Approximate values from a learned model for possibly hypothetical materials (not first-principles results).

crystal; space group; theory; hole effective mass mh* [m_0]
Sn2GaTlS5; Cmc2_1; ML-r²SCAN+rVV10; 0.78